{"formula": "YAg₈Sb₂", "sg": "Immm, #71", "xc": "ML-r2SCAN", "plasma frequency [eV]": 3.98}
{"formula": "Ta₂TiNb₂Mo₃Pt₁₂", "sg": "C2/m, #12", "xc": "ML-r2SCAN", "energy of formation [eV/atom]": -0.67}